At the ML-r2SCAN+rVV10 with HSE06 band edges level, cobalt (0001) on strontium molybdate (112) shows an n-SBH of 1.02 eV.
According to ML-r2SCAN+rVV10 with HSE06 band edges, chromium (100)/platinum disulfide monolayer (remark: this method failed a lab check) has an n-SBH of 1.89 eV.
According to ML-r2SCAN+rVV10, the (001) surface of Na2ZnSiSe4 [I-42m] has an ionization potential (IP) of 4.31 eV.
According to ML-r2SCAN+rVV10, amorphous Al57Si33La10 oxynitride with 21% N (remark: a learned potential made the glass) has a material density of 3.40 g cm⁻³.
At the ML-r²SCAN level, hexagonal Co1 Ga1 Mn1 [P63/mmc, hexagonal] shows a modulus of elasticity in shear of 68 GPa.
According to ML-r2SCAN+rVV10 with HSE06 band edges, a Li-on-Cd substitution in cubic Cd1 Te1 [F-43m, cubic] (remark: further charges may be stable) has an ε(0/-) − E_v of 0.06 eV.
At the ML model of the study of adsorption in HSE06+D4 (starting from r2SCAN's structures) level, the cubic Cr1 Pd3 S4(111) surface [P-43m, cubic] shows a N adsorption energy (HSE06+D4) of 1.10 eV.
At the ML-r2SCAN+rVV10 with HSE06 band edges level, rhombohedral cadmium cyanamide (11-20) deposited on cubic gallium nitride (110), coincidence cell 2 shows a ΔE_v (CdCN2 relative to GaN) of -0.04 eV.
According to ML-r²SCAN, a-HfO2 with a PtHf overlayer (remark: a learned potential made the glass; this method failed a lab check) has an effective metal work function of 3.63 eV.
According to an ML model of a dielectric-dependent hybrid+SOC, the junction between La0.5Y0.5Al0.5Sc0.5O3 and KNb0.5Ta0.5O3, coherently strained to (001)-oriented LSAT (remark: this method failed a lab check) has a ΔE_c (KTa0.5Nb0.5O3 relative to La0.5Y0.5Al0.5Sc0.5O3) of -3.36 eV.
According to ML-r2SCAN+rVV10, Fm-3m KCl(100) on F-43m SiC(110), fit 3 (remark: this method failed a lab check) has an interface separation energy of 0.45 J/m2.
According to ML-r2SCAN+rVV10, Mg2AsN3 [Cmc21] has a predicted VBM–CBM gap of 3.27 eV.